# Predictions of a model fitted to DFT for real and hypothetical materials

GaAs0.9375Sb0.0625/AlAs0.375P0.625 on GaP(001); ML-HSE06 + spin-orbit coupling (remark: this method failed a lab check); E_c(second layer) - E_c(first layer) -0.5 eV
Fe5GaB2(100) surface in I4/mcm, No. 140; ML-DFT (r2SCAN); surface formation energy 2.3 J/m²
C14H18Cl2HgAg2 in P-1, No. 2; ML-r2SCAN+rVV10; m_e* 2.1 m₀
K2CaHgSbAs in Pmc21, No. 26, As vacancy; ML-DD-RSH-CAM (remark: further charges may be stable); trap level E_t − E_v (+/0) 0.7 eV